compound  theory  remark  separation work [J/m²]
hexagonal CdS(11-20) on a Ti(10-10) substrate  ML-r²SCAN+rVV10  this method failed a lab check  2.87